Neural-network predictions for known or invented materials (not first-principles results):

ML-r²SCAN run on Rb2Li2SiO4 [R3] finished: Debye temperature = 385 K
ML-r2SCAN+rVV10 run on AgGaTeS [Cc] finished: electron density of states mass = 0.120 m_e
ML-r2SCAN+rVV10 with HSE06 band edges run on Ca₂GeS₄ [Pnma], calcium vacancy, in the growth that favours it most (remark: further charges may be stable) finished: formation energy with Fermi level at valence band top (charge +1) = 2.00 eV
ML-r2SCAN+U run on Ge₃TiO₆ [P4̄2m] finished: elastic constant (C33) = 116 GPa